Neural-network predictions for materials that may not exist (not simulated directly)

Formula; Space group; Method; Volumetric mass density [g/cm³]
Ge2PtAs; Fm-3m, #225; ML-r2SCAN; 9.2